Output of a DFT surrogate for possibly hypothetical materials:

Crystal	Space group	Theory	Effective hole mass [m₀]
RbK2LaF6	R3	ML-DFT (r2SCAN)	24.5